Q: What does ML-r2SCAN+rVV10 give for monoclinic C₁₃H₁₁N₃O₃S (C2)?
A: The effective mass of holes is 8.5 m_e.

Task: estimate the ML-r2SCAN+rVV10 result for monoclinic C₁₃H₈O₃S (C2/c).
Answer: electron band mass 5.4 m_e